ScAg3GeO5 in P2_1/c; ML-r2SCAN; hole effective mass 2.24 m₀
Ga2InBiS6 in I-42d; ML-r2SCAN; hole effective mass 2.40 m₀
Mn24H30Br4N4O2 in P-1; ML-r2SCAN+rVV10; hole effective mass 8.2 m₀
NiMg14CuO16 in P4/mmm; ML-r2SCAN+U; hole effective mass 3.9 m₀
Sr2ScMoO6 in R-3m; ML-r2SCAN+U; hole effective mass 3.18 m₀
NdCs3Cl6 in Pbcm; ML-r2SCAN+rVV10; hole effective mass 7.9 m₀
Cs3AuTe2 in R-3c; ML-r2SCAN; hole effective mass 3.19 m₀
AlMgCsSe3 in C222_1, carriers: holes; ML-HSE06 with spin-orbit coupling where it matters, averaged at 300 K, over all directions; average hole effective mass (HSE06) 1.68 m₀
Tl2Sb2O7 in C2/m; ML-r2SCAN; hole effective mass 1.83 m₀
Sc2PbTe4 in C2/m; ML-r2SCAN; hole effective mass 0.34 m₀
B12H10Cl3P in C2/c; ML-r2SCAN+rVV10; hole effective mass 7.8 m₀
KAl6GeAu3C3S7 in C2/c; ML-r2SCAN+rVV10; hole effective mass 0.89 m₀
Ba2Ag8Se7 in Pmn21; ML-r2SCAN; hole effective mass 1.00 m₀
SnZnCu2S4 in Pmn2_1; ML-r2SCAN; hole effective mass 0.90 m₀
Zr4CaO9 in C2/m; ML-r2SCAN; hole effective mass 3.6 m₀
AlH5C6OCl2 in P2/c; ML-r2SCAN+rVV10, averaged at 300 K; mean hole effective mass mh* 3.8 m₀
Se2Zn in P2_1; ML-r2SCAN+rVV10; hole effective mass 0.77 m₀
Li8Mn3CrP6O24 in P1; ML-r2SCAN+U; hole effective mass 20.0 m₀
CrZnSeF5 in Fmmm; ML-r2SCAN+U; hole effective mass 1.93 m₀
GdBiF6 in C2; ML-r2SCAN+rVV10; hole effective mass 2.31 m₀
Ba2MnF7 in Cc; ML-r2SCAN+U+rVV10; hole effective mass 22.0 m₀
Na5InI6 in C2/m; ML-r2SCAN+rVV10; hole effective mass 1.86 m₀
YRbCs2H6 in Fm-3m; ML-r2SCAN; hole effective mass 1.12 m₀
HgCrO4 in I41/amd; ML-r2SCAN; hole effective mass 2.31 m₀
MnBa6Rb3O12 in C2/c; ML-r2SCAN; hole effective mass 5.9 m₀
AuK5Sb2 in R-3m; ML-r2SCAN; hole effective mass 2.29 m₀
RbLiCu2Cl4 in I222; ML-r2SCAN+rVV10; hole effective mass 1.50 m₀
Ge2V5O16 in P2/c; ML-r2SCAN+U; hole effective mass 15.2 m₀
Ti4H10FeN12 in P2_1/c; ML-r2SCAN+rVV10; hole effective mass 6.3 m₀
Mg3Na2Ge6P3S6N11 in P-1; ML-r2SCAN; hole effective mass 2.49 m₀
C4H10BrNO in P2_1/c; ML-r2SCAN+rVV10; hole effective mass 7.7 m₀
C16H16N2O3 in P-1; ML-r2SCAN+rVV10; hole effective mass 9.4 m₀